Compound; Space group; System; Method; Remark; Result
indium tantalate (−111) with a nickel monoaluminide (110) overlayer; -; -; ML-r2SCAN+rVV10 with HSE06 band edges; -; n-type SBH 1.76 eV
a-Hf₂₇.₈Mg₆.₁Y₁.₈O₆₄.₃; -; -; ML-r2SCAN+rVV10; a learned potential made the glass; formation energy per atom (E_form) -3.65 eV/atom
La4NS3Cl3; Cmc21; (010) surface, from the bulk band edges; ML-r²SCAN; -; IP 5.96 eV
amorphous Si37Sn27Ge27Hf9 oxide; -; -; ML-r2SCAN+rVV10; a learned potential made the glass; mass density ρm 4.33 g/cm³
MgCoBi; F-43m, #216; -; ML-r²SCAN; -; intrinsic resistivity at 300 K 32.4 μΩ cm
AgMgInF₆; P4₂nm, #102; -; ML-r²SCAN; without LO-TO splitting; highest phonon wavenumber at q = 0 (without LO–TO splitting) 540 cm^-1
Na4WO5; I4; -; ML-HSE; -; formation energy -1.97 eV/atom
KCu2InF8; I422; (100) surface; ML-r2SCAN+rVV10; -; surface energy per unit area 0.56 J/m2
ZrRu14Ni; Pmmn; -; ML-r²SCAN; -; plasma energy ħω_p 4.18 eV
Lu₉Ti₂AlH₄N₆O₈; P1, #1; -; ML-r²SCAN; -; K0 146 GPa
Mn₂Bi₂O₇; Fd-3m, #227; -; ML-r2SCAN+U; without LO-TO splitting; highest phonon wavenumber at q = 0 (without LO–TO splitting) 657 cm^-1
V₄As₃; C2/m, #12; -; ML-r²SCAN; -; plasma energy ħω_p 1.37 eV